Q: What does ML-r2SCAN+rVV10 give for BaSiF₆ (112̄0) deposited on TaC (100) (remark: this method failed a lab check)?
A: The work of interfacial separation is 0.6 J/m^2.

Task: estimate the ML-r²SCAN result for nitrogen in copper at 400 K.
Answer: ΔG_seg (bulk → GB) -0.7 eV